Machine-learning estimates, not calculations

We ran surrogate DFT-HSE06 on the Cu(i)–V(O) complex in monoclinic ZrO2 (remark: shallow levels aren't counted) and found that its (+4/+3) transition level above the valence band is 1.66 eV.
We ran ML-predicted DFT-HSE06 on the H(i)–Cl(i) complex in cubic diamond (C) (remark: shallow levels aren't counted) and found that its (0/-1) acceptor level above the valence band is 5.04 eV.
We ran estimated DFT-HSE06 on C on O's site next to Ca on Zn's site in wurtzite ZnO [P63mc] (remark: shallow levels aren't counted) and found that its (+5/+4) transition level above the valence band is 0.18 eV.
We ran ML-predicted DFT-HSE06 on As on Sc's site next to Sr on Sc's site in cubic Sc2O3 [Ia-3] (remark: shallow levels aren't counted) and found that its (+2/+1) double donor level above the valence band is 0.46 eV.